Estimated by a model fitted to DFT

With ML-HSE06, we obtain for a single B atom replacing Si and Ni substituting for C on neighbouring sites in 4H-SiC (space group P63mc) a binding energy for B_Si(-1) + Ni_C(-1) → B_Si–Ni_C(-2) of 0.54 eV.
Calculations on Ge replacing a Si atom beside an As_Si substitution in diamond cubic Si with ML-estimated HSE06 yield a binding energy associated with As_Si(+1) + Ge_Si(0) → As_Si–Ge_Si(+1) of -0.01 eV.
With ML-HSE06, we obtain for a Cl atom occupying an O site paired with a H interstitial in α-quartz GeO2 a binding energy (positive if they attract) (between neutral defects) of 2.45 eV.
With estimated HSE06, we obtain for Ti on Cu's site next to Ti on Cu's site in cuprite (Cu2O) a stabilization energy of the pair in Ti_Cu(+1) + Ti_Cu(+1) → Ti_Cu–Ti_Cu(+2) of -0.39 eV.
Calculations on O at a site normally held by N and O substituting for N on neighbouring sites in wurtzite AlN (space group P63mc) with estimated HSE06 yield a binding energy for all-neutral constituents of 1.51 eV.
Calculations on one Ge atom in place of a host Sn atom directly beside the K_i defect in rutile SnO2 with estimated HSE06 yield a neutral binding energy of 0.2 eV.
With estimated HSE06, we obtain for the first-neighbour pair formed by the Al-on-Zn substitution and a single Hf atom replacing Ga in crystalline InGaZnO4, with Ga and Zn ordered in rows a binding energy of the neutral pair of -0.22 eV.
Calculations on the nearest-neighbour pair of Li occupying one Ga site and a single Cu interstitial in β-Ga2O3 with ML-predicted HSE06 yield a binding energy evaluated at mid-gap of 2.67 eV.
With estimated HSE06, we obtain for Be at a site normally held by Hf and the In-on-Hf substitution side by side in m-HfO2 a reaction energy gain for Be_Hf(+1) + In_Hf(0) → Be_Hf–In_Hf(+1) of 1.18 eV.
Calculations on Cd occupying one Ge site adjacent to the P_Si substitutional defect in SiGe, ordered as zinc blende (the real alloy is random) with surrogate HSE06 yield a complex binding energy with E_F at the valence band's top of 0.7 eV.
With ML-HSE06, we obtain for C on O's site next to interstitial N in hexagonal La2O3 an energy gain upon C_O(+4) + N_i(-1) → C_O–N_i(+3) of 2.87 eV.
Calculations on Ti in place of one B atom paired with Y at a B site in h-BN (space group P63/mmc) with ML-predicted HSE06 yield a binding energy associated with Ti_B(-1) + Y_B(0) → Ti_B–Y_B(-1) of 0.97 eV.
With ML-predicted HSE06, we obtain for the K_Si-K_i pair in quartz (SiO2) (space group P3221) a binding energy (positive if they attract) (Fermi level at the conduction band's bottom) of 0.66 eV.
With ML-estimated HSE06, we obtain for the nearest-neighbour pair of substitutional Be on the Zn site and a single P atom replacing Te in zinc-blende ZnTe a binding energy of the pair in charge state -1 of 0.05 eV.
Calculations on C at a site normally held by O with an empty Al lattice site as its nearest neighbour in θ-Al2O3 (space group C2/m) with ML-estimated HSE06 yield a binding energy (positive if they attract) (between neutral defects) of 6.97 eV.
Calculations on Mn on W's site next to interstitial Fe in bulk 2H-WS2 with ML-HSE06 yield a binding energy of the pair in charge state +1 of 0.81 eV.